amorphous Ge19Si2Te79 by an ML model of a learned potential => mass per unit volume 5.32 g/cm^3
amorphous S92Ta8 oxynitride with 35% N by an ML model of a learned potential => mass per unit volume 3.49 g/cm^3
amorphous (SiO2)0.667(Al2O3)0.333 by an ML model of a learned potential => mass per unit volume 2.48 g/cm^3
amorphous Y33La31Si20Ta16 oxide by an ML model of a learned potential => mass per unit volume 5.62 g/cm^3
amorphous Ge32Se57S11 by an ML model of a learned potential => mass per unit volume 3.77 g/cm^3
amorphous (Al2O3)0.325(MgO)0.517(SiO2)0.159 by an ML model of a learned potential => mass per unit volume 2.80 g/cm^3
amorphous (Al2O3)0.487(Ta2O5)0.193(SiO2)0.319 by an ML model of a learned potential => mass per unit volume 4.06 g/cm^3
amorphous Si21As31Te48 by an ML model of a learned potential => mass per unit volume 4.60 g/cm^3
amorphous Ti0.67Si0.33O1.063N0.624 by an ML model of a learned potential => mass per unit volume 3.86 g/cm^3
amorphous Fe76Si21Ta3 oxide by an ML model of a learned potential => mass per unit volume 3.88 g/cm^3
amorphous Sb10Ge7Se83 by an ML model of a learned potential => mass per unit volume 4.38 g/cm^3
amorphous Sr50Al34Sc16 oxide by an ML model of a learned potential => mass per unit volume 3.86 g/cm^3
amorphous Ge31As17Te44Se8 by an ML model of a learned potential => mass per unit volume 5.08 g/cm^3
tantalum silicon yttrium oxynitride glass (Si/(Ta+Si+Y) = 0.37, Y/(Ta+Si+Y) = 0.25, N/(N+O) = 0.23) by an ML model of a learned potential => mass per unit volume 5.52 g/cm^3
amorphous Si11Se71Te18 by an ML model of a learned potential => mass per unit volume 4.16 g/cm^3
amorphous Ge32As23Te17Se28 by an ML model of a learned potential => mass per unit volume 4.74 g/cm^3
amorphous (SiO2)0.693(Sc2O3)0.242(Al2O3)0.065 by an ML model of a learned potential => mass per unit volume 2.78 g/cm^3
amorphous Ge8As14Se78 by an ML model of a learned potential => mass per unit volume 4.10 g/cm^3
amorphous Si0.89Ta0.11O1.115N0.627 by an ML model of a learned potential => mass per unit volume 3.28 g/cm^3
amorphous (Al2O3)0.361(La2O3)0.319(TiO2)0.202(SiO2)0.118 by an ML model of a learned potential => mass per unit volume 4.49 g/cm^3
amorphous (Ta2O5)0.383(SiO2)0.438(Sc2O3)0.18 by an ML model of a learned potential => mass per unit volume 5.16 g/cm^3
amorphous (Al2O3)0.433(SiO2)0.425(Y2O3)0.142 by an ML model of a learned potential => mass per unit volume 3.18 g/cm^3
amorphous (SiO2)0.857(Sc2O3)0.12(Y2O3)0.023 by an ML model of a learned potential => mass per unit volume 2.54 g/cm^3
amorphous Si77Ti12Mg11 oxide by an ML model of a learned potential => mass per unit volume 2.33 g/cm^3
amorphous Si0.91Ti0.09O1.172N0.552 by an ML model of a learned potential => mass per unit volume 2.61 g/cm^3
amorphous Sr64Si21Mg15 oxynitride with 11% N by an ML model of a learned potential => mass per unit volume 3.99 g/cm^3
amorphous Sn5As16Se79 by an ML model of a learned potential => mass per unit volume 4.24 g/cm^3
amorphous Ge24Si6Te70 by an ML model of a learned potential => mass per unit volume 5.12 g/cm^3
amorphous Si30As24Se46 by an ML model of a learned potential => mass per unit volume 3.38 g/cm^3
amorphous La41Al36Si23 oxide by an ML model of a learned potential => mass per unit volume 4.39 g/cm^3
amorphous Ge7As11Sb9Te73 by an ML model of a learned potential => mass per unit volume 5.68 g/cm^3
amorphous (SiO2)0.536(Ta2O5)0.19(MgO)0.274 by an ML model of a learned potential => mass per unit volume 4.29 g/cm^3